Machine-learning estimates for known or invented materials (not simulated directly)

We ran ML-r2SCAN with HSE06 band edges on a ScP contact on SiGe(100) (remark: this method failed a lab check) and found that its E_c − E_F at the interface is 0.45 eV.

When orthorhombic As1 Hf1 La1 S2(103) (space group Pnma, no. 62) is calculated with ML-r2SCAN+rVV10, the surface energy γ is 0.93 J m⁻².

We ran ML-r2SCAN+rVV10 with HSE06 band edges on 1L-WS2 in contact with TiS2 (remark: this method failed a lab check) and found that its E_c − E_F at the interface is 1.90 eV.

We ran ML-r2SCAN with HSE06 band edges on Ni_Mg in schafarzikite-type MgSb2O4 (under the most favorable growth conditions for the defect) (remark: further charges may be stable) and found that its defect formation enthalpy with the Fermi energy at midgap is 0.15 eV.

We ran ML-r²SCAN on trigonal N4 Sr3 W1 (space group P3m1, no. 156) and found that its direction-averaged phonon thermal conductivity of the isotopically pure crystal at 300 K from the Boltzmann transport equation with r2SCAN is 4.3 W/m-K.

We ran ML-HSE on V_Bi in trigonal Bi1 F1 Fe2 O4 (space group P32, no. 145) (remark: further charges may be stable) and found that its ε(0/+) − E_v is 1.08 eV.

When amorphous As14Se69Te17 is calculated with ML-r2SCAN+rVV10 (remark: a learned potential made the glass), the E_form is 0.07 eV atom⁻¹.

We ran ML-r2SCAN+rVV10 on Si0.64Ti0.29P0.07O2.035 glass (remark: a learned potential made the glass) and found that its modulus of elasticity is 63 GPa.

When Fr2YbCu2Br3Cl5 (space group P422) is calculated with ML-r2SCAN+rVV10, the compression modulus is 26.2 GPa.

We ran ML-r²SCAN on tetragonal B3 P3 Sb3 Sn1 Zr3 (space group I4/mmm, no. 139) and found that its compression modulus is 102 GPa.

We ran ML-r2SCAN+rVV10 on two-layer TiTe2S6 (remark: this method failed a lab check) and found that its separation energy per unit area is 0.276 J m⁻².

When rhombohedral Ba2 Hf1 S6 Ti1(0001) (space group R-3m, no. 166) (from the bulk band edges) is calculated with ML-r²SCAN, the E_vac − E_VBM is 4.42 eV.

We ran ML-r2SCAN+rVV10 with HSE06 band edges on 1L-PtS2 in contact with 1T-TaS2 (remark: this method failed a lab check) and found that its E_c − E_F at the interface is 0.96 eV.

When monoclinic Be2 S1 Se1 (space group Cm, no. 8) is calculated with ML-r2SCAN and r2SCAN+rVV10, the high-frequency dielectric constant is 5.31.

When tetragonal As2 O12 V1 Yb3(101) (space group P-42m, no. 111) (from the bulk band edges) is calculated with ML-r²SCAN, the E_vac − E_VBM is 6.92 eV.

When SiGe(110) (F-43m) covered by Co2MnAl(111) (Fm-3m) is calculated with ML-r2SCAN+rVV10 (remark: this method failed a lab check), the work of separation per unit area is 3.91 J m⁻².

When orthorhombic O13 Sc9 Sr1 (space group Pbcm, no. 57) is calculated with ML-optB86b-vdW, the estimated energy band gap is 0.00 eV.

When Ba2BiO3Cl (space group Cm) is calculated with ML-r2SCAN+U and HSE06, the high-frequency dielectric constant is 3.55.

When orthorhombic Ga1 Hg3 K1(110) (space group Cmcm, no. 63) is calculated with ML-r²SCAN, the E_ad of O using r²SCAN is 0.33 eV.

When a BN(0001) (P63/mmc)/BaSiF6(11-20) (R-3m) junction is calculated with ML-r2SCAN+rVV10 with HSE06 band edges, the VBO (BN − BaSiF6) is 3.76 eV.

When 1L-PbI2 in contact with Ni(100) is calculated with ML-r2SCAN+rVV10 with HSE06 band edges (remark: this method failed a lab check), the E_c − E_F at the interface is 1.00 eV.

We ran ML-r2SCAN+U on rhombohedral O8 Rh1 Sc3 Zn2 (space group R-3m, no. 166) (remark: without LO-TO splitting) and found that its maximum zone-center phonon frequency (no LO-TO splitting) is 647 1/cm.

We ran ML-r²SCAN on hexagonal B6 Be2 Nb1 Zr3 (space group P6/mmm, no. 191) and found that its shear modulus is 214 GPa.

When orthorhombic O49 Ta2 Ti22 (space group Pmm2, no. 25) is calculated with ML-PBEsol+U, the high-frequency dielectric constant is 6.49.

When an InGaAs (In fraction 0.3125)/InAlAs (In fraction 0.3125) heterostructure on In0.625Al0.375As(001) is calculated with ML-HSE06+SOC (remark: this method failed a lab check), the CBO (In0.3125Al0.6875As − In0.3125Ga0.6875As) is 0.78 eV.

We ran ML-r²SCAN on Si0.42Al0.33Nb0.25O1.96 glass (remark: a learned potential made the glass) and found that its static k value is 7.25.

When Cu on Sc's site in Sc2S3 (space group Pbcn) (in the growth that favours it most) is calculated with ML-r2SCAN with HSE06 band edges (remark: further charges may be stable), the defect formation enthalpy with the Fermi energy at midgap is 0.96 eV.

When orthorhombic Pt1 Sc1 Si1(100) (space group Pnma, no. 62) is calculated with ML-r²SCAN, the surface energy γ is 1.81 J m⁻².

When a ScNi2(100) (Fd-3m) contact on Cu2ZnSnS4(001) (I-4) is calculated with ML-r2SCAN+rVV10 with HSE06 band edges (remark: this method failed a lab check), the E_c − E_F at the interface is 0.37 eV.

We ran ML-r²SCAN on tetragonal H8 La1 (space group I4/mmm, no. 139) and found that its shear modulus is 22.7 GPa.

We ran ML-r²SCAN on orthorhombic La5 Mg1 P2 Y1 (space group Immm, no. 71) and found that its compression modulus is 43.6 GPa.

We ran ML-r2SCAN+rVV10 on orthorhombic Ge1 Sc5 Te4 (space group Cmcm, no. 63) and found that its compression modulus is 68 GPa.